ML estimates for possibly hypothetical materials (not calculations).

[ML-r2SCAN+rVV10] Be3Se4Sr (Pm) (remark: without LO-TO splitting): top zone-centre optical mode = 603 cm^-1
[ML-HSE06] Cr2O4Sn (I41/amd) (remark: without LO-TO splitting): top zone-centre optical mode = 697 cm^-1
[ML-r²SCAN] Rb2Hf4O9 (C2/m) (remark: without LO-TO splitting): top zone-centre optical mode = 839 cm^-1
[ML-r²SCAN] LaMn3O12Rh4 (Im-3) (remark: without LO-TO splitting): top zone-centre optical mode = 626 cm^-1
[ML-r2SCANh] Mo3O7Sn (P63) (remark: without LO-TO splitting): top zone-centre optical mode = 787 cm^-1
[ML-r²SCAN] Ca2HfSi8Rh2 (C2/m) (remark: without LO-TO splitting): top zone-centre optical mode = 439 cm^-1
[ML-r²SCAN] GaN7P4 (Pmn21) (remark: without LO-TO splitting): top zone-centre optical mode = 1326 cm^-1
[ML-r2SCAN+U] CeO7Si2Yb (C2) (remark: without LO-TO splitting): top zone-centre optical mode = 1008 cm^-1
[ML-r2SCAN+rVV10] lithium indium ditelluride (I-42d) (remark: without LO-TO splitting): top zone-centre optical mode = 323 cm^-1
[ML-r2SCAN0] Al4In6O15 (R3) (remark: without LO-TO splitting): top zone-centre optical mode = 798 cm^-1
[ML-r²SCAN] Li2O8PtTe3 (C2/c) (remark: without LO-TO splitting): top zone-centre optical mode = 773 cm^-1
[ML-r2SCAN+U] Zn2NiTa2O8 (C2/c) (remark: without LO-TO splitting): top zone-centre optical mode = 838 cm^-1